Formula & Space group & Theory & Bulk resistivity at room temperature [μΩ·cm] \\
\hline
orthorhombic Ti$_3$Ni$_2$Sn$_3$Pd & Cmcm & ML-r²SCAN & 90 \\
orthorhombic CaMg$_5$Ag$_6$ & Immm & ML-PBEsol + spin-orbit coupling & 8.3 \\
hexagonal LaSn$_5$ & P6/mmm & ML-r²SCAN & 34.2 \\
hexagonal SmTaB$_4$ & P6/mmm & ML-GGA-PBEsol & 8.1 \\
NiBi & P63/mmc & ML-PBEsol + spin-orbit coupling & 11.7 \\
tetragonal Co$_3$Ni$_2$Pd$_2$Cu$_5$ & P4/nmm & ML-GGA-PBEsol & 4.01 \\
HoPt2Si2 & I4/mmm & ML-GGA-PBEsol & 21.6 \\
tetragonal V$_2$PdPt & P4/mmm & ML-PBEsol + spin-orbit coupling & 18.2 \\
orthorhombic SrY$_3$Ge$_4$ & Pmmn & ML-r²SCAN & 57 \\
Hf2Zr3N4 & C2/m & ML-r²SCAN & 43.2 \\
CoPdTa2 & P21/m & ML-GGA-PBEsol & 51 \\
rhombohedral Ca$_8$V$_3$Zn$_9$Ru$_4$ & R$\bar{3}$m & ML-r²SCAN & 76 \\
Sr6Ge2N & P21/c & ML-r²SCAN & 140 \\
cubic TbLi & Pm$\bar{3}$m & ML-r²SCAN & 52 \\
monoclinic AgMg & C2/m & ML-r²SCAN & 3.97 \\
orthorhombic SnNb$_2$O$_5$ & Pmmm & ML-GGA-PBEsol & 43.7 \\